Be$_{4}$B deposited on diamond (111) | ML-r2SCAN with HSE06 band edges (remark: this method failed a lab check) | electron barrier: 4.52 eV
Ti-terminated 211 MAX-type Ti$_{2}$AlC (0001)/Ru (0001) interface | ML-r2SCAN+rVV10 (remark: this method failed a lab check) | work of separation: 5.87 J/m²
CuSi17As3 [Pm] | ML-r2SCAN meta-GGA | shear modulus: 52 GPa
amorphous Si50Sn35Ge15 oxide | ML-r2SCAN+rVV10 (remark: a learned potential made the glass) | formation energy: -2.29 eV/atom